Estimated by a model fitted to DFT

{"formula": "o-HfO₂", "sg": "Pca2₁", "case": "complex formed by Mo replacing Hf and a Co interstitial", "xc": "ML-DFT-HSE06", "binding energy (positive if they attract) (Mo_Hf(-1) + Co_i(0) → Mo_Hf–Co_i(-1)) [eV]": 0.77}
{"formula": "3C-SiC", "case": "complex formed by B replacing C and Cl replacing C", "xc": "estimated DFT-HSE06", "binding energy (positive if they attract) (between neutral defects) [eV]": 2.37}
{"formula": "cubic BN", "case": "complex formed by C replacing N and Zn replacing B", "xc": "surrogate DFT-HSE06", "binding energy (positive if they attract) (C_N(+1) + Zn_B(0) → C_N–Zn_B(+1)) [eV]": 1.21}
{"formula": "diamond cubic Si", "case": "complex formed by a Bi substitutional and a Cl interstitial", "xc": "ML-estimated DFT-HSE06", "binding energy (positive if they attract) (Bi_Si(0) + Cl_i(0) → Bi_Si–Cl_i(0)) [eV]": 0.58}